Estimates, from a fitted model

For each compound: ML-estimated a lattice parameter [ångströms]; ML-estimated Debye temperature [K]; ML-estimated modulus of compression [GPa]
Pm-3m ClLi3O, 3.835, 621, 57
F-43m Ge16Ni10Sn5, 6.086, 295, 120
P-3m1 As2CaCu2, 4.106, 280, 74
P4/nmm Ba0.52Sr0.48SnF4, 4.539, 250, 33
P4/mmm Gd0.04La0.96IrIn5, 4.705, 234, 78
P4/mbm Ca5Cl2CoMg2, 9.95, 289, 33
R3 Nb4BaO11, 6.86, 393, 140
I-42d CuGa0.1In0.9Te2, 6.219, 197, 43